compound; symmetry; method; remark; result
Y₃InS₆(131); Cmc2₁; ML-r²SCAN; -; E_surf 0.65 J/m²
monoclinic XeF₃(101̄) grown on rhombohedral sodium lutetium sulfide (101̄4), lattice match 2; -; ML-r²SCAN+rVV10; this method failed a lab check; separation work 1.50 J/m²
cubic MgSe₂(100) covered by monoclinic ditellurium pentoxide (001); -; ML-r²SCAN+rVV10 with HSE06 band edges; -; ΔEv (film relative to the substrate) -2.41 eV
In₀.₁₂₅Al₀.₁₂₅Ga₀.₇₅As₀.₆₂₅P₀.₃₇₅/magnesium sulfide heterojunction, strained to GaSb (001); -; ML-HSE06 with spin–orbit coupling; this method failed a lab check; ΔEc (second layer relative to the first layer) 0.87 eV